{"compound": "amorphous Si2In2O7 on 4H-SiC", "method": "ML-r2SCAN with hybrid band edges", "remark": "a learned potential made the glass; this method failed a lab check", "CBO (insulator minus the semiconductor) [eV]": -0.7}
{"compound": "TlNpO₄", "space_group": "Pm", "system": "Tl antisite on the Np site (Tl_Np), under the most favorable growth conditions for the defect", "method": "ML-r2SCAN with HSE06 band edges", "remark": "further charges may be stable", "defect formation energy at mid-gap [eV]": 3.0}
{"compound": "CaCu₄Al₈(100) surface", "space_group": "I4/mmm", "method": "ML-DFT-r2SCAN", "r2SCAN Ead(NH₃) [eV]": -1.0}
{"compound": "BaₓSr₁₋ₓHfO₃ (x = 0.5)/LaInO₃ heterojunction grown on BaTiO₃(001)", "method": "an ML model of a dielectric-dependent hybrid + spin-orbit coupling", "remark": "this method failed a lab check", "VBO (first layer − the second layer) [eV]": -0.6}
{"compound": "Sn6Te5Pb4Se30", "space_group": "C2/m", "system": "Sb on Sn's site", "method": "ML-DFT-HSE06", "remark": "further charges may be stable", "(0/+1) thermodynamic transition level above the valence band edge [eV]": 0.6}
{"compound": "CdNi₂O₄", "space_group": "I4₁/a", "system": "neutral vacant O site (Va_O), O-rich limit", "method": "ML-r2SCAN+U", "defect formation energy [eV]": 2.1}
{"compound": "Al(100) contact on ZnGeN₂(010)", "method": "ML-r2SCAN+rVV10 with HSE06 band edges", "remark": "this method failed a lab check", "electron Schottky barrier [eV]": 0.8}
{"compound": "Y₂Cu₂Sb", "space_group": "Cmmm", "method": "ML-DFT-r2SCAN", "bulk resistivity at room temperature [uOhm cm]": 41}
{"compound": "HfZr₂N₂", "space_group": "R3̄m", "method": "ML-DFT-r2SCAN", "compression modulus [GPa]": 210}
{"compound": "LaZr₂Sc₄SbP₄", "space_group": "Cmmm", "method": "ML-DFT-r2SCAN", "estimated band gap [eV]": 0.0}
{"compound": "Co(0001) on O-ended PtCoO2(01−11) (delafossite structure)", "method": "ML-r2SCAN+rVV10", "remark": "this method failed a lab check", "reversible work per unit area to separate the interface into two free surfaces [J m-2]": 2.8}
{"compound": "SrTa4O8", "space_group": "R3m", "system": "neutral O vacancy, O-rich", "method": "ML-DFT-r2SCAN", "defect formation energy [eV]": 5.8}